Values estimated by a neural network for materials that may not exist (not first-principles results).

With ML-r2SCAN with HSE06's shift, we obtain for amorphous Si65B22P13 oxide (remark: a learned potential made the glass; this method failed a lab check) a predicted Tauc band gap of 8.01 eV.
With ML-r2SCAN with HSE06's shift, we obtain for amorphous Ti67La20Lu13 oxide (remark: a learned potential made the glass; this method failed a lab check) a predicted Tauc band gap of 4.27 eV.
With ML-r2SCAN with HSE06's shift, we obtain for amorphous In35Ga11S54 (remark: a learned potential made the glass; this method failed a lab check) a predicted Tauc band gap of 1.38 eV.
With ML-r2SCAN with HSE06's shift, we obtain for amorphous Hf54Ti36W10 oxide (remark: a learned potential made the glass; this method failed a lab check) a predicted Tauc band gap of 4.10 eV.
With ML-r2SCAN with HSE06's shift, we obtain for amorphous Si59Hf33Pb8 oxide (remark: a learned potential made the glass; this method failed a lab check) a predicted Tauc band gap of 5.49 eV.
Calculations on amorphous Sr0.61La0.39O0.899N0.197 with ML-r2SCAN with HSE06's shift (remark: a learned potential made the glass; this method failed a lab check) yield a predicted Tauc band gap of 2.77 eV.
Calculations on amorphous Te77Nb16La7 oxide with ML-r2SCAN with HSE06's shift (remark: a learned potential made the glass; this method failed a lab check) yield a predicted Tauc band gap of 3.61 eV.
Calculations on amorphous Ge17Si26Te57 with ML-r2SCAN with HSE06's shift (remark: a learned potential made the glass; this method failed a lab check) yield a predicted Tauc band gap of 0.86 eV.